Learned estimates of DFT results for known or invented materials (not calculations).

## Ba16OTe8S7 [I-4, no. 82]
ML-HSEsol results
estimated band-gap energy: 2.60 eV

## SnNaCs4TeO3F9(11-20) slab [R3m, no. 160]
ML-DFT (r2SCAN) results
γ_surf: 0.23 J/m2

## titanium chromium boride (TiCrB4) [Pbam, no. 55]
ML-DFT (r2SCAN) results
shear modulus G: 227 GPa

## neodymium beryllium oxide (Nd2BeO4) [Fd-3m, no. 227]
ML-r²SCAN and r²SCAN+rVV10 results
static k value: 22.6

## Im-3m Ta(100) on Pmn21 Cu2ZnSiS4(010)
ML-r²SCAN+rVV10 with HSE06 band edges results
remark: this method failed a lab check
Schottky barrier height for electrons: 1.48 eV

## SnBeAsP [Cc, no. 9], at 300 K
ML-r²SCAN+rVV10 results
κ_lat without phonon-isotope scattering: 30.3 W/mK

## bcc nickel, Cu at infinite dilution
ML-DFT (r2SCAN) results
solution energy relative to the elemental solute: 0.21 eV

## titanium boride (Ti3B4) [Immm, no. 71], (011)-oriented surface
ML-DFT (r2SCAN) results
γ_surf: 3.52 J/m2

## Cr5Si3P(0001) slab [P63/mcm, no. 193]
ML-DFT (r2SCAN) results
γ_surf: 1.82 J/m2

## La10Ir3Pd9Au6 [Pmmn]
ML-DFT (r2SCAN) results
bulk modulus B_0: 92 GPa

## Si(111) with a V3Rh overlayer, with In segregated at the interface
ML-DFT (r2SCAN) results
energy per unit interface area: 0.39 J/m2

## HfNbBi intermetallic [I4/mmm, no. 139], (103)-oriented surface
ML-RPBE results
RPBE-calculated oxygen adsorption energy ΔE_O*: -2.33 eV

## ZrNbP3O12 [R3c, no. 161]
ML-DFT (r2SCAN) results
r2SCAN high-frequency relative permittivity: 3.12

## Si(111) with a La3In overlayer
ML-r²SCAN with HSE06 band edges results
remark: this method failed a lab check
Schottky barrier height for electrons: 0.29 eV

## amorphous Ge17Sb16Te67
an ML model of a learned potential results
density: 5.69 g/cm3

## potassium manganese oxide (KMn4O8) [P4/mmm, no. 123]
ML-DFT (r2SCAN) results
E_form: -2.00 eV atom⁻¹